Crystal & Method & Schottky barrier Φ_n [eV] \\
\hline
Pd(111) on LiF(001) (rock salt structure) & ML-r2SCAN+rVV10 with HSE06 band edges & 6.6 \\
CoAl(110) on LaPO4(001) (monazite structure) & ML-r2SCAN+rVV10 with HSE06 band edges & 3.2 \\
Pt(001) coating on lithiophosphate-type Li3PO4(010) & ML-r2SCAN+rVV10 with HSE06 band edges & 4.9 \\
Au(001) on ThO2(110) (fluorite structure) & ML-r2SCAN+rVV10 with HSE06 band edges & 4.0 \\